Surrogate-model predictions

Re in place of one Zn atom beside Cu substituting for Zn in wurtzite ZnO was studied in ML-predicted HSE06 (remark: shallow levels aren't counted), where its +1/0 ionization level above the VBM equals 2.33 eV. The Sn_Si-N_i complex in 4H-SiC (P63mc) was studied in ML-estimated HSE06 (remark: shallow levels aren't counted), where its thermodynamic 0/-1 level above the valence band equals 1.88 eV. Within estimated r2SCAN, Cu migration by the interstitial mechanism in BN (F-43m) (zinc-blende, charge +2) is found to have a migration barrier of 0.82 eV. Within surrogate HSE06, Sb on the Ga site next to a Sr atom occupying a Ga site in monoclinic Ga2O3 is found to have a complex binding energy, Sb_Ga(+2) + Sr_Ga(-1) → Sb_Ga–Sr_Ga(+1) of 0.83 eV. Within ML-HSE06, the H_i-Mn_i pair in rhombohedral LaAlO3 (remark: shallow levels aren't counted) is found to have a transition level above valence band (+1/0) of 4.19 eV. Mg on Cd's site next to P on Te's site in zinc-blende CdTe was studied in ML-predicted HSE06, where its Fermi-level-dependent binding energy at the conduction band's bottom equals 0.2 eV. Within surrogate HSE06, P substituting for O paired with a N atom at an interstitial site in cuprite Cu2O (remark: shallow levels aren't counted) is found to have a transition level for -1/-2 relative to the VBM of 1.99 eV. The V_N-V_N pair in wurtzite GaN was studied in ML-estimated HSE06, where its reaction energy gain for v_N(0) + v_N(0) → v_N–v_N(0) equals 1.07 eV. Within surrogate HSE06, P on O's site next to a vacancy of Hf in monoclinic HfO2 is found to have a binding energy of the pair in charge state +1 of 7.21 eV. Ba on Zr's site next to interstitial F in m-ZrO2 was studied in estimated HSE06 (remark: shallow levels aren't counted), where its 0/-1 ionization level above the VBM equals 0.97 eV. Within estimated HSE06, a complex of chlorine on the tellurium site and niobium replacing a zinc atom in zinc-blende ZnTe is found to have a charge-neutral pair binding energy of 1.38 eV. Within ML-estimated HSE06, a complex of Ge replacing a Mg atom and a Cu_i interstitial in periclase (MgO) is found to have a E_B (neutral) of 1.3 eV. Within ML-r2SCAN, Ru in interstitial configuration in the 0 charge state in BeO (P63mc) (wurtzite) is found to have a long-range migration barrier of 1.06 eV. The Na_C-Sn_C complex in diamond was studied in estimated HSE06, where its equilibrium binding energy at the valence band's top equals 5.18 eV. Within ML-estimated HSE06, S on O's site next to a vacancy of In in bixbyite In2O3 (Ia-3) is found to have a binding energy (positive if they attract) (S_O(+2) + v_In(0) → S_O–v_In(+2)) of 4.68 eV. Within ML-predicted r2SCAN, H atom at an interstitial site carrying total charge -1 in SiO2 (α-quartz) is found to have a migration enthalpy of 0.74 eV. Ga at a P site next to substitutional Lu on the In sublattice in zinc-blende InP was studied in ML-estimated HSE06 (remark: shallow levels aren't counted), where its +1/0 level below the conduction band minimum equals 0.77 eV. Within ML-estimated HSE06, an extra, interstitial oxygen atom beside interstitial iron in diamond cubic Si is found to have a binding energy, neutral complex from neutral partners of 0.43 eV. Vacancy-assisted Zr on Zn sites (with V_Zn) carrying total charge 0 in ZnSe (F-43m) (zinc-blende) was studied in estimated r2SCAN, where its hopping barrier for long-range diffusion equals 1.6 eV. Hf on Y's site next to Sc on Y's site in bixbyite Y2O3 was studied in ML-predicted HSE06, where its binding energy, neutral complex from neutral partners equals 0.19 eV. Within ML-estimated HSE06, a complex of one I atom in place of a host As atom and substitutional Si on the Ga site at nearest-neighbour separation in zinc-blende GaAs (F-43m) (remark: shallow levels aren't counted) is found to have a transition level above valence band (+3/+1) of 0.74 eV. Within estimated r2SCAN, Sn migration by the vacancy mechanism in Ge (Fd-3m) (diamond-cubic, on Ge's site, paired with a vacancy of Ge, charge 0) is found to have a rate-limiting migration barrier of 1.05 eV. Within surrogate HSE06, Mg on Si's site next to Sr on Si's site in β-Si3N4 (remark: shallow levels aren't counted) is found to have a transition level above valence band (0/-1) of 1.23 eV. Within ML-r2SCAN, interstitial As carrying total charge +3 in CaF2 (Fm-3m) (fluorite-type) is found to have a migration barrier of 2 eV.